Estimated by a model fitted to DFT

orthorhombic Ir2Si (001) deposited on orthorhombic MoGe2 (100) was studied in ML-estimated r²SCAN+rVV10, where its work of separation equals 3 J/m².
Within ML-estimated r²SCAN+rVV10, tetragonal MoSi2 (101) deposited on orthorhombic PtGe2 (010) is found to have a work of separation of 2.5 J/m².
MgTiO3 (0001) covered by Pd (111) was studied in ML-estimated r²SCAN+rVV10 (remark: this method failed a lab check: a work of adhesion's change between two substrates), where its work of separation equals 1 J/m².
tetragonal MoSi2 (001) deposited on cubic CeO2 (110) was studied in ML-estimated r²SCAN+rVV10 (remark: this method failed a lab check: work of separation), where its work of separation equals 1.8 J/m².
Within ML-estimated r²SCAN+rVV10, cubic ScPd3 (100) deposited on tetragonal AlInAs2 (100) [zincblende (110)] (remark: this method failed a lab check: work of separation) is found to have a work of separation of 2.3 J/m².
face-centered cubic Pt (100) deposited on tetragonal Bi2O2Se (112) was studied in ML-estimated r²SCAN+rVV10 (remark: this method failed a lab check: work of separation), where its work of separation equals 2 J/m².
Pm-3m LaCd(100) on P4/mmm CuAu(001) was studied in ML-estimated r²SCAN+rVV10, where its work of separation equals 3.1 J/m².
Fm-3m Cu(111) on Fm-3m LaSb(100) was studied in ML-estimated r²SCAN+rVV10, where its work of separation equals 1.7 J/m².
Within ML-estimated r²SCAN+rVV10, B2 TmTl (110) deposited on tetragonal ZnGeP2 (100) (remark: this method failed a lab check: work of separation) is found to have a work of separation of 2 J/m².
orthorhombic Ti6Ge5 (010) deposited on hexagonal GaN (11-20) was studied in ML-estimated r²SCAN+rVV10 (remark: this method failed a lab check: work of separation), where its work of separation equals 2.5 J/m².
cubic Ir (100) deposited on cubic LiZn (100) was studied in ML-estimated r²SCAN+rVV10, where its work of separation equals 4.2 J/m².
Within ML-estimated r²SCAN+rVV10, triclinic Te3SeO8 (001) deposited on hexagonal CdS (11-20) is found to have a work of separation of 0.2 J/m².
Within ML-estimated r²SCAN+rVV10, 413 MAX phase AlTi4N3 (0001) deposited on orthorhombic InS (101) (remark: this method failed a lab check: work of separation) is found to have a work of separation of 3.4 J/m².
Within ML-estimated r²SCAN+rVV10, Pnma PtGe(001) on I4/mmm Ba2HfS4(001) (remark: this method failed a lab check: work of separation) is found to have a work of separation of 0.8 J/m².
tetragonal CuAu (110) deposited on monoclinic Te2O5 (001) was studied in ML-estimated r²SCAN+rVV10 (remark: this method failed a lab check: work of separation), where its work of separation equals 0.9 J/m².
Within ML-estimated r²SCAN+rVV10, kesterite-type Cu2ZnSnS4 (100) deposited on tetragonal Si3Ge (110) [diamond structure (100)] is found to have a work of separation of 1.3 J/m².
hexagonal Ti2AlC (0001) deposited on orthorhombic Nb3B4 (001) was studied in ML-estimated r²SCAN+rVV10, where its work of separation equals 4 J/m².
Within ML-estimated r²SCAN+rVV10, orthorhombic Pd7Se4 (010) deposited on orthorhombic Rb2Se3 (110) (remark: this method failed a lab check: work of separation) is found to have a work of separation of 0.8 J/m².
C2/m CuAl(001) on F-43m GaSb(100) was studied in ML-estimated r²SCAN+rVV10 (remark: this method failed a lab check: work of separation), where its work of separation equals 1.7 J/m².
Pm-3m Ni3Ge(111) on R-3c Al2O3(0001) was studied in ML-estimated r²SCAN+rVV10 (remark: this method failed a lab check: work of separation), where its work of separation equals 1.1 J/m².
cubic MgAu (110) deposited on hexagonal Sc5Ge3 (10-10) was studied in ML-estimated r²SCAN+rVV10, where its work of separation equals 2.5 J/m².
Within ML-estimated r²SCAN+rVV10, F-43m CdTe(100) on Pnnm RuSb2(110) is found to have a work of separation of 0.5 J/m².
cubic ThN (100) deposited on α-SrTa2O6 (100) was studied in ML-estimated r²SCAN+rVV10 (remark: this method failed a lab check: work of separation), where its work of separation equals 1.5 J/m².
cubic ZrRh3 (110) deposited on β-Co (111) was studied in ML-estimated r²SCAN+rVV10, where its work of separation equals 3.9 J/m².
Fm-3m ThN(111) on P21/c Co2Al9(101) was studied in ML-estimated r²SCAN+rVV10, where its work of separation equals 3.3 J/m².
Within ML-estimated r²SCAN+rVV10, P63/mmc Ru(10-10) on Fm-3m La(111) is found to have a work of separation of 4.1 J/m².
cubic ScPt3 (100) deposited on orthorhombic BiTi8O7 (010) was studied in ML-estimated r²SCAN+rVV10, where its work of separation equals 3.2 J/m².
rutile-type RuO2 (100) deposited on cubic VH2 (111) was studied in ML-estimated r²SCAN+rVV10, where its work of separation equals 3 J/m².
Within ML-estimated r²SCAN+rVV10, anticotunnite Cs2S (100) deposited on rhombohedral LaAlO3 (01-12) is found to have a work of separation of 1.1 J/m².
Within ML-estimated r²SCAN+rVV10, Mn5Si3-type Ti5Si3 (10-10) deposited on orthorhombic Gd3NbO7 (100) (remark: this method failed a lab check: work of separation) is found to have a work of separation of 2.3 J/m².
body-centered cubic Mo (110) deposited on cubic SiGe (110) was studied in ML-estimated r²SCAN+rVV10 (remark: this method failed a lab check: work of separation), where its work of separation equals 3.7 J/m².
monoclinic Ta2O5 (100) deposited on orthorhombic FeP2 (010) was studied in ML-estimated r²SCAN+rVV10, where its work of separation equals 1.4 J/m².